These calculated values have been blurred a little, so none is exact.

Evaluating the segregation energy (from the interior of Si) for the Ge/Si(111) heterojunction with B on an interfacial Ge or Si site (sheet concentration of 1.95×10¹⁴ atoms/cm²) with approximate r2SCAN meta-GGA gives -0.5 eV.
Evaluating the metastable transition level above valence band (-2/-3) for Al on Hf's site next to Sr on Hf's site in HfO2 (Pca21) with approximate r2SCAN meta-GGA gives 1.2 eV.
The approximate r2SCAN meta-GGA upper bound on the migration barrier (within the (1 0 0) plane) for migration of the Y_Hf–V_Hf pair in hafnium oxide HfO2 (P2_1/c, monoclinic, q = -5) (remark: The guest and the vacancy have formal charges of one sign, so they may repel, and be kept together only by the definition) is 3.2 eV.
The entry for a GaAs0.375P0.625/Al0.1875Ga0.8125As heterostructure, coherently strained to (001)-oriented GaAs0.375P0.625 records the approximate HSE06+SOC hole barrier from the first layer into the second as -0.5 eV.
The hole barrier from the first layer into the second obtained with approximate HSE06+SOC for an Al0.4375Ga0.5625N/Al0.875Ga0.125N heterostructure, coherently strained to (0001)-oriented GaN (remark: this method failed a lab check: barrier for holes) is about 0.14 eV.
For the trigonal SiO2(10-10)/rhombohedral ZnPtF6(01-12) heterojunction, the approximate r2SCAN+rVV10 with HSE06 band edges valence offset (film less substrate) is -0.74 eV.
Approximate r2SCAN meta-GGA | B replacing Ge or Si at the interface between Si0.5Ge0.5 and the Si(110) substrate (sheet concentration of 0.6×10¹⁴ atoms/cm²) (remark: the alloy is an ordered stand-in) | segregation energy (from the interior of Si) | about -0.22 eV
As for the N_O–As_Ge pair in rutile GeO2 (P4_2/mnm), the binding energy (positive if they attract) (As_Ge(+1) + N_O(-1) → As_Ge–N_O(0)) with approximate PBE0 comes out at 1.0 eV.
Note that the approximate r2SCAN+rVV10 with HSE06 band edges electron barrier for a film of monoclinic Ta6S(001) on trigonal La2O2S(0001) (remark: this method failed a lab check: a barrier's change between two metals on one substrate) is 0.8 eV.
The metastable transition level above valence band (-1/-2) for the H_i–P_Si pair in alpha-quartz SiO2 (remark: the host may rearrange around P_Si–H_i(-2)), according to approximate HSE06 hybrid DFT, is about 7.1 eV.
